crystal, space group, system, functional, remark, (+/0) level relative to the valence band maximum [eV]
ZnCoS2, #115, point defect Br_S, ML-HSE06, further charges may be stable, 2.42